Calculated results with some random noise added

When Cl substituting O and migrating via a O vacancy in charge state +1 in Ga2O3 (β-phase) is calculated with approximate r2SCAN, the long-range migration barrier (along [0 1 0]) is 3.62 eV.

We ran approximate r2SCAN on the interstitial Si atom [+4] in ZnO (wurtzite) and found that its migration barrier (within the (0 0 1) plane) is 1.99 eV.

We ran approximate HSE06 on migration of interstitial bromine in LaAlO3 in R-3c (rhombohedral, charge -1) and found that its kinetic barrier to long-range diffusion (in all three dimensions) is 2.17 eV.

We ran approximate HSE06 on interstitially diffusing Zr [+2] in Al2O3 in R-3c (corundum) and found that its activation energy for migration (along [0 0 1]) is 2.74 eV.

We ran approximate r2SCAN on H atom at an interstitial site [+1] in InP (zinc-blende) and found that its energy barrier for diffusion (excluding formation) (in all three dimensions) is 1.09 eV.

We ran approximate r2SCAN on Nb migration by the vacancy mechanism in HfO2 in Pca21 (polar orthorhombic, on Hf's site, paired with a vacancy of Hf, charge -3) (remark: The r2SCAN search in the smaller supercell gave a path whose top lies 0.3 eV above this path's highest saddle in that same cell) and found that its rate-limiting migration barrier (along [0 0 1]) is 2.48 eV.